# Values estimated by a neural network (not calculations)

Q: What does ML-r2SCAN+rVV10 give for orthorhombic OSn (space group Pbcm, no. 57) (T/K = 300)?
A: The isotopically pure lattice thermal conductivity is 7 W/(m K).

Q: What does ML-r2SCAN+rVV10 give for monoclinic K2Li2NpS4 (space group C2/m, no. 12) (T/K = 300)?
A: The isotopically pure lattice thermal conductivity is 2.8 W/(m K).

Task: estimate the ML-r2SCAN result for BaCa3GeN4 (space group Cm) (at 300 K).
Answer: isotopically pure lattice thermal conductivity 3 W/(m K)

Task: estimate the ML-r2SCAN+rVV10 result for InGa3Te4 (space group P2/m) (at 300 K).
Answer: isotopically pure lattice thermal conductivity 5 W/(m K)

Task: estimate the ML-r2SCAN+rVV10 result for monoclinic O6P2Sr (space group C2, no. 5) (temperature: 300).
Answer: mean lattice thermal conductivity with one isotope of each element at 300 K by the Boltzmann equation in r2SCAN 1.6 W/(m K)

Q: What does ML-r2SCAN give for hexagonal GaN2Sc (space group P6_3mc, no. 186) (temperature: 300)?
A: The mean lattice thermal conductivity with one isotope of each element at 300 K by the Boltzmann equation in r2SCAN is 51 W/(m K).

Q: What does ML-r2SCAN give for LaYO2Te (space group Pmn21) (at 300 K)?
A: The isotopically pure lattice thermal conductivity is 5 W/(m K).

Q: What does ML-r2SCAN+rVV10 give for ZnBr2 (space group I-42d) (at 300 K)?
A: The isotopically pure lattice thermal conductivity is 1.0 W/(m K).

Task: estimate the ML-r2SCAN result for tetragonal Al2InN3 (space group I-4m2, no. 119) (temperature: 300).
Answer: mean lattice thermal conductivity with one isotope of each element at 300 K by the Boltzmann equation in r2SCAN 80 W/(m K)

Q: What does ML-r2SCAN give for monoclinic Ag4P12Zn (space group P2_1, no. 4) (T/K = 300)?
A: The isotopically pure lattice thermal conductivity is 0.7 W/(m K).

Q: What does ML-r2SCAN give for orthorhombic Bi3Cs6PaTe7Y4 (space group C222_1, no. 20)?
A: The mean lattice thermal conductivity with one isotope of each element at 300 K by the Boltzmann equation in r2SCAN is 0.6 W/(m K).

Task: estimate the ML-r2SCAN result for monoclinic C8H4B2S6 (space group P2_1/c, no. 14).
Answer: mean lattice thermal conductivity with one isotope of each element at 300 K by the Boltzmann equation in r2SCAN 2.0 W/(m K)

Task: estimate the ML-r2SCAN result for triclinic C9H10CuN6O (space group P-1, no. 2) (T/K = 300).
Answer: isotopically pure lattice thermal conductivity 1.5 W/(m K)

Q: What does ML-r2SCAN give for trigonal BeGe2N4Sr (space group P3m1, no. 156) (temperature: 300)?
A: The mean lattice thermal conductivity with one isotope of each element at 300 K by the Boltzmann equation in r2SCAN is 14 W/(m K).

Task: estimate the ML-r2SCAN result for Mg3ScBi3 (space group R3c) (temperature: 300).
Answer: mean lattice thermal conductivity with one isotope of each element at 300 K by the Boltzmann equation in r2SCAN 1.4 W/(m K)

Task: estimate the ML-r2SCAN result for rhombohedral Ge4H6Ru (space group R-3c, no. 167) (T/K = 300).
Answer: isotopically pure lattice thermal conductivity 3 W/(m K)

Task: estimate the ML-r2SCAN result for Ca7H12Cl2 (space group P-6) (at 300 K).
Answer: isotopically pure lattice thermal conductivity 7 W/(m K)

Task: estimate the ML-r2SCAN+U result for PrMnGeO5 (space group P-1) (at 300 K).
Answer: isotopically pure lattice thermal conductivity 5 W/(m K)

Task: estimate the ML-r2SCAN result for orthorhombic Ca2Cu3HgO8Sr2 (space group Imma, no. 74) (T/K = 300).
Answer: isotopically pure lattice thermal conductivity 3.1 W/(m K)

Q: What does ML-r2SCAN+rVV10 give for tetragonal C4GaGeNbSn (space group I-4, no. 82) (temperature: 300)?
A: The mean lattice thermal conductivity with one isotope of each element at 300 K by the Boltzmann equation in r2SCAN is 67 W/(m K).

Q: What does ML-r2SCAN+rVV10 give for monoclinic CdHo2Te4 (space group P2_1/m, no. 11) (T/K = 300)?
A: The isotopically pure lattice thermal conductivity is 1.3 W/(m K).

Q: What does ML-r2SCAN+U give for triclinic Mg12Mn4O21Ra2Zr (space group P-1, no. 2) (T/K = 300)?
A: The isotopically pure lattice thermal conductivity is 4 W/(m K).

Task: estimate the ML-r2SCAN result for Hg7CdZn8S16 (space group P1).
Answer: mean lattice thermal conductivity with one isotope of each element at 300 K by the Boltzmann equation in r2SCAN 1.0 W/(m K)

Q: What does ML-r2SCAN give for Cs2C3HO3N3·2H2O (space group Imm2) (at 300 K)?
A: The isotopically pure lattice thermal conductivity is 0.9 W/(m K).